Machine-learning estimates, not calculations

tetragonal SrNb$_4$O$_6$(001) with a hexagonal TiSe(10$\bar{1}$0) overlayer by estimated r²SCAN+rVV10 → work of separation 0.81 J/m²
R-3m PdCoO2(01-12) on Pnma MoO3(100) by estimated r²SCAN+rVV10 (remark: this method failed a lab check: work of separation) → work of separation 0.72 J/m²